Surrogate-model predictions

At the surrogate HSE06 level, a complex of an extra, interstitial C atom and a Ni interstitial in wurtzite GaN in P63mc (remark: shallow levels aren't counted) shows a ε(+2/+1) referenced to the valence band edge of 1.27 eV.

According to estimated r2SCAN, the Co_Si-V_Si pair, q = -1 in 3C-SiC has a rate-limiting migration barrier of 4.16 eV.

According to ML-HSE06, a nearest-neighbor pair of a K interstitial and a missing O atom in low quartz (SiO2) has a binding energy for v_O(0) + K_i(-1) → v_O–K_i(-1) of 0.87 eV.

According to ML-HSE06, interstitially diffusing C [0] in rutile SnO2 has an activation energy for migration of 1.64 eV.

At the ML-HSE06 level, a nearest-neighbor pair of interstitial copper and a Zr_Ga substitution in beta-Ga2O3 in C2/m shows a binding energy (positive if they attract) (Zr_Ga(+1) + Cu_i(+2) → Zr_Ga–Cu_i(+3)) of -0.74 eV.

At the ML-r2SCAN level, mobile interstitial Mg, q = 0 in silicon shows a rate-limiting migration barrier of 1.23 eV.

At the estimated HSE06 level, a single N atom replacing O directly beside Sn occupying one Zr site in monoclinic ZrO2 shows a stabilization energy of the pair in N_O(+4) + Sn_Zr(0) → N_O–Sn_Zr(+4) of 0.45 eV.

According to estimated HSE06, the Zr_Hf-H_i complex in o-HfO2 in Pca21 has a charge-conserving binding energy for Zr_Hf(0) + H_i(+1) → Zr_Hf–H_i(+1) of -0.02 eV.

At the ML-predicted hybrid DFT (HSE06) level, interstitial vanadium diffusion in ordered zinc-blende SiGe in F4̄3m (2+ charge state) shows a migration barrier of 1.47 eV.

According to surrogate HSE06, a nearest-neighbor pair of a H_i interstitial and In replacing an Al atom in wurtzite AlN in P63mc has a binding energy for all-neutral constituents of 0.05 eV.

According to ML-estimated HSE06, N on O's site next to interstitial C in rutile GeO2 has a binding energy for E_F pinned at the conduction band's bottom of 0.95 eV.

According to ML-predicted HSE06, the As_La-I_O complex in A-type La2O3 has a binding energy in the neutral charge state of 2.21 eV.

According to ML-predicted HSE06, In in place of one Mg atom paired with a H atom at an interstitial site in B1 MgO (remark: shallow levels aren't counted) has a thermodynamic +2/0 level above the valence band of 4.18 eV.

According to estimated HSE06, one Fe atom in an interstitial position paired with the Fe interstitial at nearest-neighbour distance in BN in F-43m (remark: shallow levels aren't counted) has a transition level above valence band (+2/+1) of 3.15 eV.

According to estimated HSE06, yttrium at an aluminum site beside chlorine in place of one oxygen atom in θ-Al2O3 has a binding energy (positive if they attract) (Cl_O(-1) + Y_Al(0) → Cl_O–Y_Al(-1)) of 0.49 eV.

At the surrogate r2SCAN level, the Si interstitial carrying total charge +2 in WSe2 in P63/mmc (bulk 2H) shows a migration barrier of 1.26 eV.

At the ML-HSE06 level, Si on the Zn sublattice next to a single Si atom replacing Zn in zinc-blende ZnSe (remark: shallow levels aren't counted) shows a ε(+4/+2) measured down from the conduction band edge of 1.35 eV.

At the surrogate HSE06 level, interstitial Zr atoms in the +2 charge state in bulk 2H-WS2 shows a migration barrier of 1.55 eV.

According to ML-predicted HSE06, a single F interstitial and the Re_Si substitutional defect on neighbouring sites in orthorhombic Si2N2O (remark: shallow levels aren't counted) has a (+2/+1) level measured from the valence band maximum of 0.9 eV.

At the estimated HSE06 level, the O_In-Ti_In complex in bixbyite In2O3 shows a complex binding energy, O_In(0) + Ti_In(+1) → O_In–Ti_In(+1) of 0.57 eV.

At the surrogate HSE06 level, substitutional Ti on the In sublattice paired with interstitial N in InGaZnO4 in P2/m (an ordered alloy) shows an energy gain upon Ti_In(+1) + N_i(+2) → Ti_In–N_i(+3) of -0.67 eV.

According to estimated HSE06, a complex of a Ba_Sc substitution and Zr in place of one Sc atom in cubic Sc2O3 has an energy gain upon Ba_Sc(0) + Zr_Sc(+1) → Ba_Sc–Zr_Sc(+1) of 0.15 eV.

At the surrogate HSE06 level, Te_int with charge +2 in ZnO (wurtzite) shows a migration enthalpy of 0.82 eV.

At the ML-HSE06 level, a selenium atom occupying a germanium site next to interstitial nickel in diamond-cubic Ge in Fd-3m shows an energy lowering upon pairing, Se_Ge(+2) + Ni_i(0) + e⁻ → Se_Ge–Ni_i(+1) of 0.1 eV.

According to ML-estimated HSE06, a F_i interstitial beside Si substituting for Hf in HfSiO4 in I41/amd (remark: shallow levels aren't counted) has a transition level below conduction band (+2/+1) of 7.18 eV.

According to ML-estimated r2SCAN, the interstitial La atom, q = +3 in GaSb in F-43m (zinc-blende) has a rate-limiting migration barrier of 1.29 eV.

According to ML-predicted HSE06, the C monovacancy paired with K at an interstitial site at nearest-neighbour distance in diamond has an energy gain upon v_C(-2) + K_i(+1) → v_C–K_i(-1) of 7.03 eV.